Machine-learning estimates for real and hypothetical materials:

With ML-r²SCAN with HSE06 band edges, we obtain for Li<sub>Zn</sub> in orthorhombic ZnSiN<sub>2</sub> (zinc silicon nitride) (#61) (remark: further charges may be stable) a (0/1−) acceptor level above the valence band of 0.8 eV.
Calculations on Li<sub>Hg</sub> in orthorhombic Cu<sub>2</sub>HgGeS<sub>4</sub> (#31) with ML-r²SCAN with HSE06 band edges (remark: further charges may be stable) yield a (0/1−) acceptor level above the valence band of 0.0 eV.